Surrogate-model predictions

Compound  Method  Remark  Work of separation [J/m²]
Fm-3m Co(110) on Pnma Ca2Ge(011)  ML-estimated r2SCAN+rVV10  this method failed a lab check: work of separation  2.1
Fm-3m Al(100) on F-43m GaAs(110)  ML-estimated r2SCAN+rVV10  this method failed a lab check: work of separation  1.1
GaN(10-10) (P6_3mc) with an Ir2Si(001) (Pnma) overlayer  ML-estimated r2SCAN+rVV10  this method failed a lab check: work of separation  2.5
R-3m RbHoO2(10-14) on Pnma Cd2GeAs4(001)  ML-estimated r2SCAN+rVV10  -  0.6
ZnSnP2(110) (I-42d) with a LaRh(010) (Cmcm) overlayer  ML-estimated r2SCAN+rVV10  this method failed a lab check: work of separation  1.8
R-3c LaCuO3(10-14) on Cmce BaSiN2(010)  ML-estimated r2SCAN+rVV10  this method failed a lab check: work of separation  1.2
Ag(111) (Fm-3m) with a Ni3Si(111) (Pm-3m) overlayer  ML-estimated r2SCAN+rVV10  -  2.7
MoO2(101) (P4_2/mnm) with a PaIr3(111) (Pm-3m) overlayer  ML-estimated r2SCAN+rVV10  -  3.1
PrH2(110) (Fm-3m) with an In(001) (I4/mmm) overlayer  ML-estimated r2SCAN+rVV10  -  1.3
InGaP2(100) (P-4m2) [zincblende (110)] with a Sb2Se3(101) (Pnma) overlayer  ML-estimated r2SCAN+rVV10  -  0.7
Nb(110) (Im-3m) with a Zr2Se(100) (Pnnm) overlayer  ML-estimated r2SCAN+rVV10  -  2.9
KLuS2(0001) (R-3m) with a Ni3N(0001) (P6_322) overlayer  ML-estimated r2SCAN+rVV10  this method failed a lab check: work of separation  0.6